ML-DFT-r2SCAN predicts that the (21-30) surface of CoRu3 in P63/mmc has a work function φ of 4.6 eV.
an ML model of a dielectric-dependent hybrid + SOC predicts that the KTa0.5Sb0.5O3/NaNb0.75Sb0.25O3 interface grown on AcYO3(001) (remark: this method failed a lab check) has a conduction band offset ΔE_c (positive if lower in KTa0.5Sb0.5O3) of -0.9 eV.
ML-r²SCAN+rVV10 gives amorphous Hf46Ni44Zr10 oxide (remark: a learned potential made the glass) a formation energy of -3.1 eV atom⁻¹.
ML-DD-RSH-CAM predicts that a Li_i center in wakefieldite (YVO4) (remark: further charges may be stable) has a trap level E_t − E_v (+/0) of 4.4 eV.
ML-r²SCAN+U predicts that spinel Co3O4 (remark: without LO-TO splitting) has a maximum zone-center phonon frequency (no LO-TO splitting) of 705 cm⁻¹.
ML-r²SCAN+rVV10 predicts that AgAlSeTe(100) in Cc, monoclinic has a specific surface energy of 0.5 J m-2.
ML-DFT-r2SCAN predicts that CTe2 in I-42d has a Drude plasma energy ħΩ_p of 1.9 eV.
ML-r²SCAN+rVV10 with HSE06 band edges gives a K_Cl center in AuCl in I4_1/amd, tetragonal (remark: further charges may be stable) a trap level E_t − E_v (0/−) of 1.3 eV.